Surrogate-model predictions for possibly hypothetical materials

formula & symmetry & system & theory & result \\
\hline
BaCa4S5 & C2/m & at 300 K & ML-r²SCAN & κL (isotopically pure) 4.8 W/(m·K) \\
SiPN3 & C2/c, monoclinic & - & ML-r²SCAN & enthalpy of formation -0.81 eV/atom \\
Ru & P6_3/mmc, hexagonal & dilute Nb impurity & ML-r²SCAN & dissolution energy from the elemental solute -0.55 eV \\
HgS & P6_3mc, hexagonal & migration of the mercury vacancy, ion charge: 2, path: the easiest & ML-HSE06 on a learned potential's paths & Em 0.65 eV \\